Note: every value here is a machine-learned estimate of the named method's result; none was calculated or measured. Some random noise has been added.

ML-r2SCAN puts the interface segregation energy for amorphous Sc0.9Hf0.1O1.55 on Si(001) with one Co atom in an interstitial position at the interface (remark: an idealized interface; a learned potential made the glass) at 0.2 eV.
Question: For an extra Hf atom between lattice sites at the interface between Ca5Ge3 and Ge(001) (remark: an idealized interface), what is the segregation energy (minimum dopant energy over interface sites minus its energy within the semiconductor) in ML-r2SCAN? Answer: -1.35 eV.
Within the ML-HSE06 approximation, the vacancy-dopant cluster binding energy (amount by which the neutral cluster lies below all its isolated neutral parts) for a complex of one vacancy and one S and three Zn on adjoining lattice sites in germanium takes the value about 5.26 eV.
In this work, the defect-pair binding energy (all species neutral, positive for attraction) for P on the Cd sublattice with the C_Cd substitutional defect as its nearest neighbour in zinc-blende CdTe at the ML-HSE06 level is 1.0 eV.
For BN (P63/mmc) containing Si substituting for N and Cl on the N sublattice as nearest neighbours, the pair binding energy (neutral charge states, negative if unbound) expected from ML-HSE06 is 5.0 eV.
The predicted impurity-modified work of separation for Au(111)/Mo-ended A15-type Mo3Si(001) with 6.3e14 atoms/cm² of S between film and substrate (remark: not checked against measurements), using ML-r2SCAN, is 0.2 J/m².
As for a substitutional Ga atom sitting between the amorphous Y2O3 film and the Si(001) surface (remark: an idealized interface; a learned potential made the glass), the interfacial dopant segregation energy with ML-r2SCAN comes out at 0.06 eV.
The entry for a defect pair in SiGe, ordered as zinc blende (the real alloy is random) with vanadium at a site normally held by Ge next to Y at a site normally held by Si records the ML-HSE06 pair dissociation energy (energy needed to split the neutral pair into isolated neutral defects) as about 3.1 eV.
ML-r2SCAN+rVV10 work of separation (relaxed separated slabs minus the joined interface, per unit area, with the impurity on its preferred side) for Pd(111) in contact with α-cristobalite-type SiO2(101) across an interface containing 3.7 atoms/nm² of H (remark: this method failed a lab check: a work of adhesion's change between two substrates): about 0.6 J/m².
Question: For an interstitial Li atom adjacent to Cu at an interstitial site in SiGe, ordered as zinc blende (the real alloy is random), what is the neutral-pair binding energy (positive when the pair is more stable than its separate neutral parts) in ML-HSE06? Answer: 0.67 eV.
For one Re atom in place of a host In atom and Sn substituting for In in adjacent positions in the In2O3 lattice, the defect binding energy (pair and separate parts all uncharged, positive means bound) at the ML-HSE06 level of theory is -0.6 eV.
With exchange and correlation described by ML-HSE06, the pairwise binding energy for Zn occupying one Si site and a single Ni atom replacing Si side by side in SiC (P63mc) (remark: all defects neutral) is 0.8 eV.
Note on Cd(0001) on B-ended ZrB2(0001) (aluminium diboride structure) with 1.3e15 Cr atoms per square centimetre trapped beneath the film (remark: this method has passed no lab check, and failed one on pairs that react): relaxed work of separation with ML-r2SCAN+rVV10 is 3.4 J/m².
When a substitutional N atom where amorphous Ta0.8Zr0.2O2.4 meets SiGe3(001) (remark: an idealized interface; a learned potential made the glass) is treated with ML-r2SCAN, the segregation energy is about -1.6 eV.
Note on substitutional Sb at the interface that SiGe(001) forms with Y2Au (remark: an idealized interface): segregation energy per dopant atom with ML-r2SCAN is -0.7 eV.
